Surrogate-model predictions

formula	case	functional	remark	result
α-Al2O3	nearest-neighbour pair of an interstitial Mn atom and an interstitial C atom	surrogate HSE06	shallow levels aren't counted	transition level for +2/+1 relative to the VBM 3.12 eV
hexagonal La2O3	As on La's site next to P on La's site	ML-estimated HSE06	shallow levels aren't counted	E(-4/-6) − E_VBM 4.84 eV
silicon	interstitial Mn next to interstitial Si	ML-predicted HSE06	shallow levels aren't counted	0/-1 thermodynamic level (from VBM) 1.13 eV
quartz-type GeO2	Ca on Ge's site next to a vacancy of O	estimated HSE06	shallow levels aren't counted	location of ε(+2/+1) above the valence band edge 1.2 eV